Predictions of a model fitted to DFT for materials that may not exist (not calculations):

ML-RPBE run on trigonal Se3 Zr2 (#163), (10-12) face finished: adsorption energy of OOH by RPBE = 2.13 eV
an ML model of the study of adsorption in HSE06+D4 (starting from r²SCAN+rVV10's structures) run on rhombohedral Cu6 Pt1 (#148), (0001) face finished: adsorption energy of O by HSE06+D4 = 1.13 eV
an ML model of the study of adsorption in HSE06+D4 (starting from r²SCAN's structures) run on PdZrO3 (P-1), (100) surface finished: adsorption energy of H by HSE06+D4 = -0.38 eV
ML-RPBE run on hexagonal As3 Co1 Mn2 (#194), (10-10) face finished: adsorption energy of C by RPBE = 3.17 eV
ML-r2SCAN run on Na3AuGe4 (Pmmn), (001) surface finished: adsorption energy of F by r2SCAN = -1.00 eV
ML-RPBE run on monoclinic Au7 Ge1 Tl1 (#8), (001) face finished: adsorption energy of OH by RPBE = 0.60 eV
ML-RPBE run on monoclinic Mn4 Pu7 Ta15 Ti22 (#8), (001) face finished: adsorption energy of CO by RPBE = -2.59 eV
ML-RPBE run on Fe2WGa (Fm-3m), (110) surface finished: adsorption energy of CH3 by RPBE = 0.42 eV